* Sn$_{2}$NaKO$_{4}$ in Pna2$_{1}$: ML-r2SCAN+rVV10 ΔE$_{f}$ -1.75 eV atom⁻¹